{"compound": "GaP/InAlP (75% In) heterostructure, (001) orientation, at the in-plane lattice constant of InP", "method": "ML-HSE06 + SOC", "remark": "this method failed a lab check", "barrier height for electrons going from the first layer to the second layer [eV]": 0.3}